Surrogate-model predictions

Compound, Method, Work of separation W_sep [J/m^2]
hexagonal BaNiO₃ (112̄0)/tetragonal ZnSb₂O₆ (100), surrogate r²SCAN+rVV10, 0.92
cubic ScNi₂ (100)/cubic Nb₃Pt (100), surrogate r²SCAN+rVV10, 4.19